Estimated by a model fitted to DFT

| Formula | Symmetry | System | Functional | Result |
|---|---|---|---|---|
| monoclinic HfO2 | P21/c | Hf_i interstitial paired with a lithium atom at an interstitial site | surrogate HSE06 | binding energy of the pair in charge state -2 0.79 eV |
| 4H-SiC | - | As_C-H_i complex | surrogate HSE06 | binding energy of the neutral pair 2.71 eV |
| alpha-Al2O3 | R-3c | nearest-neighbor pair of La in place of one Al atom and In replacing an Al atom | estimated HSE06 | binding energy (positive if they attract) (between neutral defects) 0.12 eV |